The numbers that follow are not calculations or measurements: all are machine-learned estimates of what the specified method would give. Some random noise has been added.

Based on ML-predicted HSE06 hybrid DFT, the overall binding energy for the vacancy-centred BiIn3V cluster in diamond-cubic germanium (remark: all defects neutral) is estimated at about 4.5 eV.
Q: What is the ML-predicted HSE06 hybrid DFT interstitial-to-cluster binding energy for interstitial nitrogen held at a complex of one vacancy and one Be on adjoining lattice sites in Si (silicon) (remark: all defects neutral)? A: 4.8 eV.
The predicted binding energy Eb for neutral pair from neutral constituents (energy cost of separating the pair) for the complex formed by a substitutional Al impurity at the Si site and the Sc interstitial (Al_Si–Sc_i) in zinc-blende Si0.5Ge0.5 (alloy with ordered site occupancy), using ML-predicted HSE06 hybrid DFT, is 1.7 eV.
We report the ML-predicted HSE06 hybrid DFT E_bind (neutral pair from neutral constituents, positive means attraction) for Ti on Si's site next to interstitial Ag in diamond cubic Si (Fd-3m) as 2.7 eV.
Here the binding energy (positive if they attract) (between neutral defects) for a pair made of a Cl interstitial defect and an Au interstitial defect in silicon (Si) is given by ML-predicted HSE06 hybrid DFT as 0.9 eV.
We report the ML-predicted HSE06 hybrid DFT pairing energy for neutral defects (energy released on pairing) for the Pd–Zr complex (Pd_Si–Zr_Si) in diamond cubic silicon (Fd3̄m) as 2.0 eV.
Method: ML-predicted HSE06 hybrid DFT; property: binding energy (positive if they attract) (between neutral defects); structure: Mo on Ge's site next to W on Ge's site in diamond-cubic Ge (Fd-3m); value: 1.4 eV.
The ML-predicted HSE06 hybrid DFT data give the pair binding energy (neutral pair from neutral constituents, positive = bound) for the carbon–barium complex (C_i–Ba_Ge) in germanium as about 1.7 eV.
Checked the ML-predicted HSE06 hybrid DFT binding energy Eb (positive if bound) for neutral pair from neutral constituents for Nb_i-Pt_Si in diamond cubic silicon and got about 2.31 eV.
